However they are worded, all statements below give machine-learned estimates of the named method's results, not calculations or measurements. Some random noise has been added.

The pair stabilization energy (energy saved by combining two neutral defects into a neutral complex) obtained with ML-HSE06 for one Na atom in an interstitial position as a nearest neighbour of interstitial B in LaAlO3 is 0.6 eV.
The table lists the ML-r2SCAN+rVV10 relaxed interfacial work of separation for In(101) on B-ended VB2(0001) (aluminium diboride structure) with 0.86 ML of F trapped beneath the film (remark: this method has passed no lab check, and failed one on pairs that react) as 1.4 J/m2.
Within the ML-r2SCAN+rVV10 approximation, the interfacial work of separation (both surfaces relaxed, impurity retained by the one that binds it more strongly) for Ag(111) on Ti5Si3(10-10) (Mn5Si3 structure) with 9.9e14 atoms/cm² of Cl where the two meet (remark: this method has passed no lab check, and failed one on pairs that react) takes the value 0.6 J/m2.
Here the interfacial segregation energy for the S interstitial at the Si(001) face beneath a layer of Lu5Si3 (remark: an idealized interface) is given by ML-r2SCAN as about -2.2 eV.
This section concerns the CuZn(110)/TaN(001) (rock salt structure) interface after the addition of Mg impurities at 1.0e15 cm⁻² (remark: this method has passed no lab check, and failed one on pairs that react), whose relaxed work of separation in ML-r2SCAN+rVV10 is 2.15 J/m².
Result for an interstitial Mn atom directly beside one As atom in place of a host Ge atom in Ge (remark: all defects neutral), ML-HSE06 level, pairwise binding energy: about 0.8 eV.
The ML-r2SCAN prediction for the best-site segregation energy (interface minus semiconductor interior) of In at a site normally held by Si at the interface of Ti2In5 (relaxed from COD 7222709) on SiGe(001) (remark: an idealized interface) is -1.0 eV.
The ML-HSE06 prediction for the neutral complex binding energy of a pair of adjacent defects in Ge comprising the Fe_i defect and a single Mn interstitial is 2.1 eV.
As for a complex of the Cr-on-In substitution and a single Cl atom replacing O at nearest-neighbour separation in In2O3, the defect binding energy (pair and separate parts all uncharged, positive means bound) with ML-HSE06 comes out at 0.2 eV.
In the ML-r2SCAN+rVV10 description of the Pd(111)/MoO2(-101) (tugarinovite structure) interface after the addition of Cl at 12.3 atoms per nm² (remark: this method has passed no lab check, and failed one on pairs that react), the relaxed work of separation is about 1.81 J/m².
Checked the ML-HSE06 binding energy for a complex of a single Ga atom replacing Ge and the Sr_Ge substitutional defect at nearest-neighbour separation in SiGe (remark: all defects neutral) and got 0.46 eV.
The ML-r2SCAN prediction for the work of separation after relaxation of the Cu(111)/fluorite-type SrF2(110) junction incorporating Mg at an areal density of 10.6 nm^-2 (remark: not checked against measurements) is about 0.86 J/m2.
The ML-HSE06 data give the neutral-state binding energy for Al2O3 (R-3c) with interstitial Al sitting right next to B occupying one Al site as about 3.0 eV.
For Si containing the C_i defect and the Co_Si substitutional defect as nearest neighbours, ML-HSE06 gives the neutral-state binding energy as 1.6 eV.
